Estimated by a model fitted to DFT

A tellurium–lithium defect pair (Te(P)–Li(i)) in zincblende GaP (F-43m) was studied in ML-estimated HSE06, where its binding energy (positive if they attract) (Te_P(+1) + Li_i(+1) + 2 e⁻ → Te_P–Li_i(0)) equals -0.2 eV.
A carbon–zirconium defect pair (C(Al)–Zr(Al)) in w-AlN was studied in ML-estimated HSE06, where its binding energy (positive if they attract) (C_Al(-3) + Zr_Al(-1) → C_Al–Zr_Al(-4)) equals 2.39 eV.
Within surrogate HSE06, a fluorine–potassium defect pair (F(As)–K(i)) in zincblende BAs is found to have a binding energy (positive if they attract) (F_As(0) + K_i(+1) → F_As–K_i(+1)) of 0.96 eV.
A barium–sulfur defect pair (Ba(Zn)–S(i)) in zincblende ZnS was studied in ML-HSE06, where its binding energy (positive if they attract) (between neutral defects) equals 0.29 eV.
Within estimated HSE06, a beryllium–hydrogen defect pair (Be(C)–H(C)) in diamond (C) is found to have a binding energy (positive if they attract) (Be_C(-2) + H_C(-1) → Be_C–H_C(-3)) of -0.77 eV.
Au on C's site next to Zn on C's site in 4H-SiC (P63mc) was studied in estimated HSE06, where its binding energy (positive if they attract) (Fermi level at the conduction band's bottom) equals -0.84 eV.
Ga on P's site next to interstitial Ni in zinc-blende InP (F-43m) was studied in ML-predicted HSE06, where its binding energy (positive if they attract) (Ga_P(+1) + Ni_i(+1) → Ga_P–Ni_i(+2)) equals 0.57 eV.
Within ML-estimated HSE06, a calcium–tellurium defect pair (Ca(Ga)–Te(N)) in wurtzite GaN is found to have a binding energy (positive if they attract) (Fermi level at mid-gap) of 0.59 eV.
A silicon–cobalt defect pair (Si(La)–Co(i)) in rhombohedral perovskite AlLaO3 was studied in ML-predicted HSE06, where its binding energy (positive if they attract) (Si_La(0) + Co_i(0) → Si_La–Co_i(0)) equals 1.98 eV.
La on Si's site next to interstitial Mn in diamond cubic Si (Fd-3m) was studied in ML-estimated HSE06, where its binding energy (positive if they attract) (La_Si(+1) + Mn_i(+1) → La_Si–Mn_i(+2)) equals 1.02 eV.
A fluorine–copper defect pair (F(O)–Cu(i)) in monoclinic ZrO2 (P21/c) was studied in estimated HSE06, where its binding energy (positive if they attract) (F_O(0) + Cu_i(-1) → F_O–Cu_i(-1)) equals 0.46 eV.
A lutetium–sulfur defect pair (Lu(Si)–S(O)) in low quartz (SiO2) was studied in estimated HSE06, where its binding energy (positive if they attract) (Lu_Si(+1) + S_O(+2) + h⁺ → Lu_Si–S_O(+4)) equals 4.56 eV.